# Learned estimates of DFT results for materials that may not exist

Calculations on La migration by the vacancy mechanism in La6(NH2)2As5 in P21/c (path: the easiest) with ML-r2SCAN on a learned potential's paths yield a diffusion barrier of 1.57 eV.
Calculations on interstitial Sr (Sr_i) diffusion in tetragonal Co15Ga14Mg6Mn3Sr in P4/mmm (path: the easiest) with ML-r2SCAN on a learned potential's paths yield a diffusion barrier of 0.92 eV.
Calculations on interstitial Mg (Mg_i) diffusion in monoclinic Ga2IrMg in P21/c (path: the easiest) with ML-HSE06 on a learned potential's paths yield a diffusion barrier of 0.49 eV.
Calculations on Zn vacancy migration in trigonal O5Sr4Zn in P-3m1 (ion charge: 2, path: the easiest) with ML-r2SCAN on a learned potential's paths yield a diffusion barrier of 1.70 eV.
Calculations on Pd migration by the vacancy mechanism in NbPd3 in I4/mmm (path: the easiest) with ML-r2SCAN on a learned potential's paths yield a diffusion barrier of 1.38 eV.
Calculations on interstitial Sc (Sc_i) diffusion in triclinic Al3O25Sc5Si5Y2 in P-1 (ion charge: 2, path: the easiest) with ML-HSE06 on a learned potential's paths yield a diffusion barrier of 1.80 eV.
With ML-HSE06 on a learned potential's paths, we obtain for O vacancy migration in triclinic CoMg4O5 in P-1 (ion charge: -2, path: the easiest) a diffusion barrier of 1.96 eV.
Calculations on O vacancy migration in monoclinic LaNbO3 in P21/c (ion charge: -2, path: the easiest) with ML-r2SCAN+U on a learned potential's paths yield a diffusion barrier of 0.94 eV.
With ML-r2SCAN on a learned potential's paths, we obtain for interstitial N (N_i) diffusion in monoclinic N5Sc5Zr in C2/m (path: the easiest) a diffusion barrier of 2.80 eV.
Calculations on Br vacancy migration in monoclinic Ba2Br15Hg5Tl in C2/m (ion charge: -1, path: the easiest) with ML-r2SCAN+rVV10 on a learned potential's paths yield a diffusion barrier of 0.65 eV.
With ML-r2SCAN+rVV10 on a learned potential's paths, we obtain for interstitial As (As_i) diffusion in tetragonal As4CdGa2Zr in I-42m (path: the easiest) a diffusion barrier of 0.49 eV.
Calculations on H vacancy migration in monoclinic HNdO2 in P21 (ion charge: -1, path: the easiest) with ML-r2SCAN+rVV10 on a learned potential's paths yield a diffusion barrier of 0.72 eV.
Calculations on interstitial In (In_i) diffusion in tetragonal In4ScY3 in P4/mmm (path: the easiest) with ML-r2SCAN on a learned potential's paths yield a diffusion barrier of 0.42 eV.
With ML-r2SCAN+rVV10 on a learned potential's paths, we obtain for O vacancy migration in tetragonal Bi2OSe2 in P4/nmm (ion charge: -2, path: the easiest) a diffusion barrier of 0.44 eV.
Calculations on Ni vacancy migration in schafarzikite-type NiO4Sb2 (ion charge: 2, path: the easiest) with ML-r2SCAN+U on a learned potential's paths yield a diffusion barrier of 1.29 eV.
Calculations on interstitial Ni (Ni_i) diffusion in cubic MnNi7 in Fm-3m (path: the easiest) with ML-r2SCAN on a learned potential's paths yield a diffusion barrier of 0.24 eV.
With ML-r2SCAN+rVV10 on a learned potential's paths, we obtain for S vacancy migration in rhombohedral AsLaPbS in R3m (path: the easiest) a diffusion barrier of 1.79 eV.
With ML-r2SCAN on a learned potential's paths, we obtain for Ga vacancy migration in cubic ordered GaSb0.125P0.875 in F-43m (ion charge: 3, path: the easiest) a diffusion barrier of 2.05 eV.
With ML-r2SCAN on a learned potential's paths, we obtain for Ir vacancy migration in orthorhombic IrLaMgZn2 in Imm2 (path: the easiest) a diffusion barrier of 1.65 eV.
Calculations on O vacancy migration in orthorhombic EuNpO3 in Pnma (ion charge: 2, path: the easiest) with ML-r2SCAN on a learned potential's paths yield a diffusion barrier of 0.77 eV.
With ML-HSE06 on a learned potential's paths, we obtain for Sn migration by the vacancy mechanism in Li2SnS2 in P-3m1 (charge: 1, path: the easiest) a diffusion barrier of 1.08 eV.
With ML-r2SCAN on a learned potential's paths, we obtain for Lu vacancy migration in orthorhombic C5Lu4 in Pbam (path: the easiest) a diffusion barrier of 1.89 eV.
Calculations on P vacancy migration in monoclinic K3O8P2Yb in C2/m (ion charge: 3, path: the easiest) with ML-HSE06 on a learned potential's paths yield a diffusion barrier of 1.88 eV.
With ML-r2SCAN on a learned potential's paths, we obtain for Cd vacancy migration in hexagonal cadmium monoxide in P63mc (ion charge: 2, path: the easiest) a diffusion barrier of 0.77 eV.
With ML-HSE06 on a learned potential's paths, we obtain for Zn vacancy migration in orthorhombic AsInO6Zn2 in Pnma (ion charge: 2, path: the easiest) a diffusion barrier of 0.95 eV.
Calculations on Se migration by the interstitial mechanism in Sc5InSn2Hg4Se5 in C2/m (path: the easiest) with ML-r2SCAN on a learned potential's paths yield a diffusion barrier of 0.67 eV.
With ML-r2SCAN on a learned potential's paths, we obtain for Lu vacancy migration in orthorhombic Lu3NbO7 in Cmcm (ion charge: 3, path: the easiest) a diffusion barrier of 2.14 eV.
Calculations on Ag migration by the vacancy mechanism in RbK2AgO2 in Pnnm (charge: 3, path: the easiest) with ML-r2SCAN+U on a learned potential's paths yield a diffusion barrier of 0.99 eV.
Calculations on interstitial In (In_i) diffusion in cubic In3Ni in Pm-3n (path: the easiest) with ML-r2SCAN on a learned potential's paths yield a diffusion barrier of 0.22 eV.
Calculations on O vacancy migration in orthorhombic CuKO10Os2Pd2 in Amm2 (ion charge: -2, path: the easiest) with ML-HSE06 on a learned potential's paths yield a diffusion barrier of 1.16 eV.
With ML-r2SCAN on a learned potential's paths, we obtain for C vacancy migration in orthorhombic C8Cu in Pmmm (path: the easiest) a diffusion barrier of 1.17 eV.
Calculations on Bi vacancy migration in orthorhombic bismuth oxytelluride in Pnnm (ion charge: 3, path: the easiest) with ML-r2SCAN on a learned potential's paths yield a diffusion barrier of 2.06 eV.